AlSb(001) with a Hf₅Ge₃ overlayer was studied in ML-r²SCAN, where its interface energy per unit area equals 0.80 J m⁻².
Ge(111) with a MgCu₂ overlayer was studied in ML-r²SCAN, where its interface energy per unit area equals 0.52 J m⁻².
CdTe(110) with an YSi overlayer was studied in ML-r²SCAN, where its interface energy per unit area equals -0.27 J m⁻².
Within ML-r²SCAN, TiSi on c-BN(001) is found to have an interface energy per unit area of 2.81 J m⁻².
Si(001) with a RuSb overlayer was studied in ML-r²SCAN, where its interface energy per unit area equals 0.03 J m⁻².
Within ML-r²SCAN, AlGaAs₂(001) with a Ti₃Cu₄ overlayer is found to have an interface energy per unit area of -0.06 J m⁻².
InGaAs₂(001) with a PtGa₂ overlayer was studied in ML-r²SCAN, where its interface energy per unit area equals 0.85 J m⁻².
InGaAs₂(110) with a Ni₃B overlayer was studied in ML-r²SCAN, where its interface energy per unit area equals 1.05 J m⁻².